Estimated by a model fitted to DFT

Crystal	Symmetry	Case	Functional	Remark	Result
wurtzite AlN	-	Li on the Al sublattice in the first coordination shell of Sn at a site normally held by Al	ML-estimated HSE06	shallow levels aren't counted	charge transition level (+1/0) below the conduction band minimum 4.93 eV
Ga2O3	C2/m	diffusing Sb interstitials in charge state -1, β-phase	surrogate HSE06	-	activation energy for migration 0.47 eV
silicon	-	N on the Si sublattice as a nearest neighbour of Pd occupying one Si site	ML-predicted HSE06	shallow levels aren't counted	transition level above valence band (+1/0) 0.42 eV
rock-salt MgO	-	Y on the Mg site paired with Zr in place of one Mg atom	estimated HSE06	shallow levels aren't counted	transition level above valence band (+1/0) 6.07 eV